Neither calculated nor measured, every value below is a machine-learned model's estimate of what the named method would find. Some random noise has been added.

In ML-r2SCAN+rVV10, the impurity-modified work of separation associated with the Ag(111)/orthorhombic perovskite-type LaInO3(010) stack with 7.9 atoms of N per square nanometre between the layers (remark: this method failed a lab check: a work of adhesion's change between two substrates) is 0.43 J/m².
The table lists the ML-r2SCAN separation energy per unit area (after relaxation, impurity kept on the side that minimizes the energy) for TiO2-ended cubic perovskite-type SrTiO3(001) coated with Na(110), with S at a coverage of 1.56 ML at the boundary (remark: not checked against measurements) as 0.47 J/m2.
For reference, the ML-r2SCAN relaxed work of separation (impurity left on the energetically preferred surface) for Mo(110) on bixbyite-type Sc2O3(110) with 4.4e14 atoms/cm² of F trapped beneath the film (remark: not checked against measurements) is about 1.3 J/m2.
Note that the ML-r2SCAN+rVV10 relaxed separation work (lower of the values for leaving the impurity on the film or on the substrate) for the Ag(111)/Hf-ended aluminium diboride-type HfB2(0001) interface after the addition of 3.4 H atoms per square nanometre (remark: this method has passed no lab check, and failed one on pairs that react) is 2.6 J/m².
For corundum-type Al2O3(0001) coated with Pt(111), with 3.8 atoms of N per square nanometre at the boundary (remark: not checked against measurements), we find the ML-r2SCAN work of separation to be about 0.49 J/m2.
Method: ML-r2SCAN; property: relaxed film-substrate work of separation; structure: La(111)/Hf-ended orthorhombic perovskite-type SrHfO3(010) with H at 10.5 atoms per nm² between film and substrate (remark: not checked against measurements); value: about 1.03 J/m2.
The ML-r2SCAN result for the relaxed separation energy per unit area of Pt(111)/rutile-type IrO2(110) with 1.1e15 atoms/cm² of B between film and substrate (remark: not checked against measurements) is about 3.7 J/m2.
Using ML-r2SCAN+rVV10, we find that the relaxed work of separation (cost per unit area of detaching the film, with the impurity on the more favourable face) for the interface between Sb(0001) and fluorite-type CoSi2(111) containing Si at a dose of 1.0e15 cm^-2 (remark: this method has passed no lab check, and failed one on pairs that react) is 1.0 J/m².
At the ML-r2SCAN+rVV10 level, the work of separation (relaxed, with the impurity staying on whichever surface gives the lower energy) for the Ru(0001)-on-α-cristobalite-type SiO2(101) interface carrying F impurities at 3.7e14 cm⁻² (remark: this method failed a lab check: a work of adhesion's change between two substrates) is about 0.9 J/m².
ML-r2SCAN+rVV10 relaxed adhesion energy (work per area to split the interface, minimized over which surface keeps the impurity) for the interface between Cr(110) and tetragonal zirconia-type HfO2(101) containing S at 0.33 monolayer coverage (remark: this method failed a lab check: a work of adhesion's change between two substrates): 0.5 J/m2.
